Estimates, from a fitted model

For each compound: ML-estimated c-axis length [Å]; ML-estimated volume per atom [Å³]
rhombohedral BaAl₂B₁.₈La₀.₂O₇ [R32, #155]: 22.49 14.56
tetragonal manganese silver rhodium boride Mn₂.₃₉₄Ag₀.₂₆₆Rh₅B₂ [P4/mbm, #127]: 3.339 12.38
tetragonal sodium gallium selenide NaGaSe₂ [I4/mcm, #140]: 7.38 23.5
NaW3Cl9 [P-3]: 12.86 23.5
tetragonal NiB₂O₃F [I4/mmm, #139]: 8.37 9.52
hexagonal zinc silver phosphide ZnAg₆P₄ [P6̄m2, #187]: 8.33 17.95
hexagonal potassium titanium bromide KTiBr₃ [P6₃/mmc, #194]: 7.39 29.4
hexagonal Dy(SH)₃ [P6₃/m, #176]: 4.833 15.09
tetragonal In₂GeNi₈ [P4/mmm, #123]: 7.05 12.64
TiAlSi [P6/mmm]: 6.04 15.01
hexagonal lanthanum zinc gallium sulfide La₃ZnGaS₇ [P6₃, #173]: 6.31 23.0
Y3BWO9 [P63]: 5.86 11.92
hexagonal AsFeYb [P6₃/mmc, #194]: 6.64 17.87
trigonal niobium tantalum sulfide Nb₀.₀₄₉₃Ta₀.₉₃₅₇S₂ [P3̄m1, #164]: 10.86 19.31
hexagonal Nd-Tl-Pt compound Nd₂Tl₀.₉₁Pt₀.₀₉ [P6₃/mmc, #194]: 9.05 29.8
rhombohedral potassium barium niobium oxide KBa₃NbO₆ [R3̄c, #167]: 14.48 17.69
rhombohedral Lu₃Zn₂Sb₃O₁₄ [R3̄m, #166]: 14.62 11.82
rhombohedral BaV₂Ge₂S₂ [R3̄m, #166]: 12.68 20.0
tetragonal lithium zinc gallium fluoride LiZnGaF₆ [P4₂/mnm, #136]: 7.09 10.81
tetragonal sodium tetrafluorobromate (NaBrF₄) [I4/mcm, #140]: 10.99 15.09
trigonal Er₂Se₀.₈S₀.₂O₂ [P3̄m1, #164]: 7.72 16.67
Bi2SOF2 [R-3m]: 14.91 17.14
Sr2Mn2CuP2O2 [I4/mmm]: 18.64 16.17
tetragonal LuMgSbO [P4/nmm, #129]: 12.41 19.54